Estimates for ideal, clean interfaces

I4/mcm Nb5Si3(100) on Pm-3n Cr3Si(100) by ML-estimated r2SCAN+rVV10 => interfacial work of separation 4.36 J/m2
Pm-3m PdCu3(100) on Fm-3m Co2MnSn(111) by ML-estimated r2SCAN+rVV10 => interfacial work of separation 3.64 J/m2
Sn (100)/ZnGeAs₂ (101) junction by ML-estimated r2SCAN+rVV10 (remark: this method failed a lab check: work of separation) => interfacial work of separation 0.63 J/m2
P63/mmc Co(0001) on P63/mmc Ti2AlN(0001) by ML-estimated r2SCAN+rVV10 => interfacial work of separation 5.23 J/m2
InSb (110)/GaP (110) junction by ML-estimated r2SCAN+rVV10 => interfacial work of separation 0.87 J/m2
P4mm BaTiO3(110) on I-42d CuInSe2(103) by ML-estimated r2SCAN+rVV10 => interfacial work of separation 0.72 J/m2
LaMg₃ (110)/CdP₂ (100) junction by ML-estimated r2SCAN+rVV10 (remark: this method failed a lab check: work of separation) => interfacial work of separation 1.34 J/m2
Ba₃P₄ (010)/CaH₂ (001) junction by ML-estimated r2SCAN+rVV10 => interfacial work of separation 0.67 J/m2
Fd-3m NdPt2(111) on I4/mcm Hf2Si(001) by ML-estimated r2SCAN+rVV10 => interfacial work of separation 3.69 J/m2
P63/mmc TiSe(10-10) on Pnma CaH2(100) by ML-estimated r2SCAN+rVV10 (remark: this method failed a lab check: work of separation) => interfacial work of separation 1.78 J/m2
ScGe (010)/ZrTe₃ (001) junction by ML-estimated r2SCAN+rVV10 => interfacial work of separation 1.31 J/m2
Ti (0001)/Ca₂SiO₄ (010) junction by ML-estimated r2SCAN+rVV10 (remark: this method failed a lab check: work of separation) => interfacial work of separation 1.53 J/m2
CuGaSe₂ (101)/BaMgF₄ (010) junction by ML-estimated r2SCAN+rVV10 => interfacial work of separation 0.26 J/m2
Ir (111)/ScSi (010) junction by ML-estimated r2SCAN+rVV10 => interfacial work of separation 4.03 J/m2
Pd₂Ge (101̄0)/TiSe (101̄0) junction by ML-estimated r2SCAN+rVV10 => interfacial work of separation 1.97 J/m2
Immm V3B4(001) on P42/mnm MgF2(100) by ML-estimated r2SCAN+rVV10 (remark: this method failed a lab check: work of separation) => interfacial work of separation 1.06 J/m2
Ru₂B₃ (101̄0)/MoP (101̄1) junction by ML-estimated r2SCAN+rVV10 => interfacial work of separation 4.38 J/m2
RbErO₂ (0001)/CaF₂ (111) junction by ML-estimated r2SCAN+rVV10 => interfacial work of separation 0.17 J/m2
LuRh₂ (100)/WS₂ (0001) junction by ML-estimated r2SCAN+rVV10 (remark: this method failed a lab check: work of separation) => interfacial work of separation 1.36 J/m2
MnAl (001)/NiAs (101̄1) junction by ML-estimated r2SCAN+rVV10 => interfacial work of separation 3.35 J/m2
MoC (101̄1) (tungsten carbide type) with a Tl (0001) overlayer by ML-estimated r2SCAN+rVV10 (remark: this method has passed no lab check, and failed one on pairs that react) => interfacial work of separation 1.7 J/m2
BeF₂ (011̄1)/BP (110) junction by ML-estimated r2SCAN+rVV10 => interfacial work of separation 0.65 J/m2
NdPt₂ (100)/GdScO₃ (100) junction by ML-estimated r2SCAN+rVV10 (remark: this method failed a lab check: work of separation) => interfacial work of separation 1.93 J/m2
Co₂FeAl (110)/NaCl (100) junction by ML-estimated r2SCAN+rVV10 (remark: this method failed a lab check: work of separation) => interfacial work of separation 0.39 J/m2